Machine-learning estimates, not calculations

| formula | functional | remark | result |
|---|---|---|---|
| ZnIn₂Te₄(100)/GaSb(100) | ML-predicted r²SCAN+rVV10 | - | separation work 1.06 J/m² |
| Immm Ti3B4(001) on F-43m HfPdSn(100) | ML-predicted r²SCAN+rVV10 | this method failed a lab check: work of separation | separation work 2.73 J/m² |
| Pm-3m HoHg(111) on Im-3m Li(110) | ML-predicted r²SCAN+rVV10 | - | separation work 1.59 J/m² |
| NbAu₂(101̄1)/TaSe₃(001) | ML-predicted r²SCAN+rVV10 | - | separation work 1.42 J/m² |
| SrGa₄(103)/β-Co(111) | ML-predicted r²SCAN+rVV10 | - | separation work 2.72 J/m² |
| Ir(111)/ZnAl₂S₄(111) | ML-predicted r²SCAN+rVV10 | this method failed a lab check: work of separation | separation work 1.9 J/m² |
| TaP(101)/Nd(0001) | ML-predicted r²SCAN+rVV10 | - | separation work 3.33 J/m² |
| SnSe(100) (Pnma)/Pr₂O₂Se(0001) | ML-predicted r²SCAN+rVV10 | - | separation work 0.5 J/m² |
| Mg₄Ta₂O₉(0001)/WSe₂(0001) | ML-predicted r²SCAN+rVV10 | - | separation work 0.46 J/m² |
| TiRe(110)/NiB(010) | ML-predicted r²SCAN+rVV10 | - | separation work 5.24 J/m² |
| Hf(0001)–MgSiN₂(100) interface | ML-predicted r²SCAN+rVV10 | this method failed its lab check | ideal work of separation (W_sep) 2.73 J/m² |
| YGe₃(001)/MgAl₂Se₄(0001) | ML-predicted r²SCAN+rVV10 | this method failed a lab check: work of separation | separation work 0.41 J/m² |
| Dy(0001)/monoclinic MoO₂(010) | ML-predicted r²SCAN+rVV10 | - | separation work 3.78 J/m² |
| Cmcm HfSi2(010) on I-4 ZnAl2Se4(100) | ML-predicted r²SCAN+rVV10 | this method failed a lab check: work of separation | separation work 0.93 J/m² |
| TiSe(101̄0)/LaRh₂(100) | ML-predicted r²SCAN+rVV10 | - | separation work 2.2 J/m² |
| CuSe₂(001)/Sm₂O₂Se(011̄1) | ML-predicted r²SCAN+rVV10 | this method failed a lab check: work of separation | separation work 0.58 J/m² |
| Ni₃N(0001)/ThCu₂P₂(0001) | ML-predicted r²SCAN+rVV10 | this method failed a lab check: work of separation | separation work 2.79 J/m² |
| WSi₂(101)/Hf₂Si(101) | ML-predicted r²SCAN+rVV10 | - | separation work 3.91 J/m² |
| Zr₃AlN(010)/K₂UO₄(001) | ML-predicted r²SCAN+rVV10 | this method failed a lab check: work of separation | separation work 1.74 J/m² |
| BaS₃(100)/AuI(001) | ML-predicted r²SCAN+rVV10 | - | separation work 0.25 J/m² |
| V₃Ge(110)/SnO₂(100) | ML-predicted r²SCAN+rVV10 | this method failed a lab check: work of separation | separation work 4.75 J/m² |
| P63/m Ti3Se4(11-20) on C2/m Nb2Se(001) | ML-predicted r²SCAN+rVV10 | - | separation work 0.44 J/m² |
| HfSi₂(010)/Xe(111) | ML-predicted r²SCAN+rVV10 | this method failed a lab check: work of separation | separation work 0.19 J/m² |
| BaAl₂O₄(0001)/Mg₄Nb₂O₉(0001) | ML-predicted r²SCAN+rVV10 | - | separation work 2.96 J/m² |